Estimates from a network trained on simulations for materials that may not exist (not first-principles results):

According to ML-DFT (r2SCAN), a film of Nb3Ga on a-Al2O3 (remark: a learned potential made the glass; this method failed a lab check) has an effective work function of 3.98 eV.

At the ML-DFT (r2SCAN) level, a film of MgPt on a-HfO2 (remark: a learned potential made the glass; this method failed a lab check) shows an effective work function of 3.78 eV.

According to ML-DFT (r2SCAN), Zr3In on amorphous Al2O3 with 2 O/nm² between them (remark: a learned potential made the glass; this method failed a lab check) has an effective work function of 3.75 eV.

At the ML-DFT (r2SCAN) level, a film of crystalline NiW on a-HfO2 (remark: a learned potential made the glass; this method failed a lab check) shows an effective work function of 4.17 eV.

According to ML-DFT (r2SCAN), Ta3Ti on amorphous HfSiO4 (remark: a learned potential made the glass; this method failed a lab check) has an effective work function of 4.06 eV.

According to ML-DFT (r2SCAN), OsAu on amorphous ZrO2 (remark: a learned potential made the glass; this method failed a lab check) has an effective work function of 4.64 eV.

According to ML-DFT (r2SCAN), a film of W3Ir on a-HfO2, with 7 interfacial O atoms per nm² (remark: a learned potential made the glass; this method failed a lab check) has an effective work function of 4.70 eV.

At the ML-DFT (r2SCAN) level, a film of WSi on a-SiO2 (remark: a learned potential made the glass; this method failed a lab check) shows an effective work function of 4.37 eV.